## Ag(001)/scheelite-structured SrMoO4(112) interface
ML-r²SCAN+rVV10 results
remark: this method failed a lab check
separation work: 0.6 J m-2